# Output of a DFT surrogate

Calculations on barium incorporated on the rubidium sublattice in C8HN4O2Rb (P2_1/c) (under the most favorable growth conditions for the defect) with ML-r2SCAN with HSE06 band edges (remark: further charges may be stable) yield an energy of defect formation with the Fermi level at the gap centre of 0.46 eV.
With ML-r2SCAN with HSE06 band edges, we obtain for C on S's site in PtS (P42/m) (in the growth that favours it most) (remark: further charges may be stable) an energy of defect formation with the Fermi level at the gap centre of 3.79 eV.
With ML-r2SCAN with HSE06 band edges, we obtain for the niobium vacancy in NbTmCa2O6 (Fm-3m) (under the most favorable growth conditions for the defect) (remark: further charges may be stable) an energy of defect formation with the Fermi level at the gap centre of 4.37 eV.
With an ML model of the study of a defect (r2SCAN, against HSE06's band edges), we obtain for thulium incorporated on the aluminum sublattice in Al2Sr2O5 (Ima2) (remark: further charges may be stable) a ΔEf of the defect at midgap under optimal growth conditions for its formation of 0.70 eV.